{"formula": "ScCo on SiGe(110)", "xc": "ML-DFT (r2SCAN)", "interface energy per unit area [J/m^2]": -0.16}
{"formula": "Mo2N on diamond(111)", "xc": "ML-DFT (r2SCAN)", "interface energy per unit area [J/m^2]": 3.25}
{"formula": "LaGa₂ deposited on AlGaSb₂ (001)", "xc": "ML-DFT (r2SCAN)", "interface energy per unit area [J/m^2]": 0.17}
{"formula": "NiSi₂ deposited on F-terminated diamond (100)", "xc": "ML-DFT (r2SCAN)", "interface energy per unit area [J/m^2]": -2.99}
{"formula": "CoSi2 on β-Ga2O3(010)", "xc": "ML-DFT (r2SCAN)", "interface energy per unit area [J/m^2]": 1.38}
{"formula": "YCu₂ deposited on c-BN (110)", "xc": "ML-DFT (r2SCAN)", "interface energy per unit area [J/m^2]": 2.95}
{"formula": "CrP₂ deposited on β-Ga₂O₃ (100)", "xc": "ML-DFT (r2SCAN)", "interface energy per unit area [J/m^2]": 1.73}
{"formula": "Cu₂Sb deposited on O-terminated diamond (111)", "xc": "ML-DFT (r2SCAN)", "interface energy per unit area [J/m^2]": -2.02}
{"formula": "PtBi deposited on BP (110)", "xc": "ML-DFT (r2SCAN)", "interface energy per unit area [J/m^2]": 1.34}
{"formula": "ZrIr₃ deposited on GaP (100)", "xc": "ML-DFT (r2SCAN)", "interface energy per unit area [J/m^2]": 0.34}
{"formula": "Be on AlGaAs2(110)", "xc": "ML-DFT (r2SCAN)", "interface energy per unit area [J/m^2]": 1.76}
{"formula": "YAu deposited on Si (110)", "xc": "ML-DFT (r2SCAN)", "interface energy per unit area [J/m^2]": 0.38}
{"formula": "Ti₂In₅ deposited on AlN (0001̄)", "xc": "ML-DFT (r2SCAN)", "interface energy per unit area [J/m^2]": 1.79}
{"formula": "WB deposited on α-Ga₂O₃ (0001)", "xc": "ML-DFT (r2SCAN)", "interface energy per unit area [J/m^2]": 1.63}
{"formula": "Zr₆FeAl₂ deposited on InP (110)", "xc": "ML-DFT (r2SCAN)", "interface energy per unit area [J/m^2]": -0.89}
{"formula": "VN deposited on InGaP₂ (001)", "xc": "ML-DFT (r2SCAN)", "interface energy per unit area [J/m^2]": 0.78}